Estimated by a model fitted to DFT

When a defect pair of a bromine dopant on a carbon site and a phosphorus dopant on a silicon site in 4H-silicon carbide is calculated with ML-estimated HSE06, the binding energy of the complex (positive means attraction) for (Br_C–P_Si)⁰ formed from Br_C⁻¹ + P_Si⁺¹ is 1.43 eV.

We ran ML-estimated HSE06 on a defect pair of a carbon dopant on a hafnium site and a molybdenum dopant on a hafnium site in baddeleyite-type hafnium oxide (remark: shallow levels aren't counted) and found that its (-3/-4) charge transition level above the VBM is 4.95 eV.

When Y on Al's site next to interstitial Be in wurtzite AlN (P63mc) is calculated with ML-HSE06, the binding energy of the complex (positive means attraction) for (Y_Al–Be_i)⁺² formed from Y_Al⁰ + Be_i⁺² is 0.5 eV.

We ran estimated HSE06 on a defect pair of a niobium dopant on a zirconium site and interstitial vanadium in monoclinic zirconia and found that its binding energy of the complex (positive means attraction) for (Nb_Zr–vanadium_i)⁺⁴ formed from Nb_Zr⁺¹ + vanadium_i⁺³ is -0.31 eV.